Estimates from a network trained on simulations for known or invented materials (not first-principles results)

ML-r²SCAN predicts that B4 Co1 Ta3 (Amm2) has an average elastic wave velocity vm of 4.48 km s⁻¹.
ML-r²SCAN predicts that ScMgAu2Sr2 (P-3m1) has an average elastic wave velocity vm of 1.71 km s⁻¹.
ML-r2SCAN+rVV10 predicts that C11H9CeV2O7 (P-1) has an average elastic wave velocity vm of 2.59 km s⁻¹.
ML-r²SCAN gives Lu2 O12 S1 Sc2 Sr3 (R-3) an average elastic wave velocity vm of 4.08 km s⁻¹.
ML-r2SCAN+U predicts that Ir1 O6 Re1 Sn2 (P21/c) has an average elastic wave velocity vm of 2.60 km s⁻¹.
ML-r2SCAN+U gives ZnW4O8 (Pm) an average elastic wave velocity vm of 3.09 km s⁻¹.
ML-r²SCAN predicts that Zr2PtAu (R-3m) has an average elastic wave velocity vm of 2.04 km s⁻¹.
ML-r²SCAN predicts that Mg3VGe10Ru4 (P6/mmm) has an average elastic wave velocity vm of 3.46 km s⁻¹.
ML-r²SCAN predicts that Th2N2Se (P-3m1) has an average elastic wave velocity vm of 2.93 km s⁻¹.
ML-r2SCAN+rVV10 gives C11 Cl2 Li14 O1 (P21) an average elastic wave velocity vm of 4.51 km s⁻¹.
ML-r²SCAN predicts that La2 Ru3 Zn1 (R-3m) has an average elastic wave velocity vm of 1.74 km s⁻¹.
ML-r2SCAN+rVV10 predicts that Ta1 Te8 Ti3 (R-3m) has an average elastic wave velocity vm of 1.80 km s⁻¹.